Estimated by a model fitted to DFT

We ran ML-HSE06 on Ga on Al's site next to interstitial Cu in theta-Al2O3 (remark: shallow levels aren't counted) and found that its +2/+1 level relative to the VBM is 2.14 eV.
When C on Si's site next to Pt on C's site in 4H-SiC is calculated with estimated HSE06 (remark: shallow levels aren't counted), the thermodynamic +2/+1 level above the valence band is 0.78 eV.
When a Fe interstitial paired with an extra, interstitial Li atom in monoclinic HfO2 is calculated with ML-predicted HSE06 (remark: shallow levels aren't counted), the thermodynamic charge transition level (+4/+3) from the valence band is 1.6 eV.
We ran estimated HSE06 on the Ba_Al-N_i pair in wurtzite AlN (remark: shallow levels aren't counted) and found that its -1/-2 charge-state transition energy above the VBM is 3.48 eV.
When the As_Si substitutional defect with substitutional O on the Si site as its nearest neighbour in diamond cubic Si is calculated with ML-HSE06 (remark: shallow levels aren't counted), the transition level above valence band (0/-1) is 1 eV.